Surrogate-model predictions for materials that may not exist

Compound & Space group & Method & Bulk modulus [GPa] \\
\hline
Mg$_{2}$In$_{2}$Ga$_{2}$Te$_{9}$P$_{2}$Se$_{2}$ & I$\bar{4}$ & ML-r²SCAN+rVV10 & 25.5 \\
SrRu2O6 & P-31m & ML-r²SCAN & 106 \\
NaAc$_{2}$Tl$_{3}$Br$_{10}$ & P1 & ML-r²SCAN & 14.6 \\
Ti$_{2}$Nb$_{3}$Al & P$\bar{3}$m1 & ML-r²SCAN & 145 \\